Within ML-r²SCAN+rVV10 with HSE06 band edges, the PtS(110)/NaF(100) interface is found to have a valence-band edge of the film above that of the substrate of 4.53 eV.